# Predictions of a model fitted to DFT (not calculations)

Calculations on amorphous Si0.58Ti0.28Sr0.14O1.4N0.31 with ML-r²SCAN with HSE06's shift (remark: a learned potential made the glass; this method failed a lab check) yield a predicted Tauc gap of 3.9 eV.

With ML-r²SCAN with HSE06 band edges, we obtain for TiPdGe on SiGe(110) (remark: this method failed a lab check) an electron barrier of 0.6 eV.

Calculations on Cs3VS4 (space group Pnma) with ML-r²SCAN+rVV10 yield a hole mass of 4 m_e.

With ML-r²SCAN+rVV10, we obtain for tetragonal Zr2Sb2H (space group P-4m2, #115) a shear modulus of 53 GPa.

Calculations on Cr on Ga's site in CaGa2O4 (space group P21/c) with ML-hybrid DFT (HSE06) (remark: further charges may be stable) yield a transition level above valence band (0/-1) of 4.6 eV.

Calculations on tetragonal Ru3Si (space group I-4m2, #119) with ML-DFT (r2SCAN) yield a bulk modulus of 299 GPa.

Calculations on W63Zr19B18 glass with ML-DFT (r2SCAN) (remark: a learned potential made the glass; the modulus is about 15% above a fully relaxed glass's) yield a Young's modulus of 196 GPa.

Calculations on tetragonal ThOTe(001) contacted by rock-salt NbN(100) with ML-r²SCAN+rVV10 with HSE06 band edges (remark: this method failed a lab check) yield an electron barrier of -0.4 eV.

With ML-r²SCAN, quasi-harmonic to first order, we obtain for monoclinic Y3Mn3AsP2O18 (space group P2_1/m, #11) a mean linear thermal expansion at 300 K by r2SCAN of 5 10⁻⁶/K.

Calculations on the Y0.5Bi0.5GaO3/AgNbO3 interface, strained to GdScO3 (001) with an ML model of a dielectric-dependent hybrid+SOC (remark: this method failed a lab check) yield a hole barrier from the first layer into the second of 0.0 eV.

With ML-DFT (r2SCAN), we obtain for the (151) surface of CoYb4Rh (space group Cmmm) a work function of 2.9 eV.

Calculations on the (101) surface of monoclinic TaVP4 (space group C2/m, #12) with ML-r²SCAN+D4 yield a work function of 5.0 eV.

Calculations on the InAlAs (In content 50%)/In0.625Al0.3125Ga0.0625As interface, strained to In0.9375Al0.0625As (001) with ML-HSE06+SOC (remark: this method failed a lab check) yield a hole barrier from the first layer into the second of -0.1 eV.

Calculations on monoclinic Sc2InS4 (space group C2/m, #12) with ML-DFT (r2SCAN) yield a mean linear thermal expansion at 300 K of 14 ppm/K.

Calculations on the Hg0.1875Zn0.8125S0.4375Se0.5625/Al0.3125Ga0.6875As0.375Sb0.625 interface, strained to In0.75Al0.25As (001) with ML-HSE06+SOC (remark: this method failed a lab check) yield an electron barrier from the first layer into the second of 0.6 eV.

Calculations on the (010) surface of monoclinic CsInMo2O8 (space group P2/c, #13) (from the bulk band edges) with ML-DFT (r2SCAN) yield an ionization potential of 6.3 eV.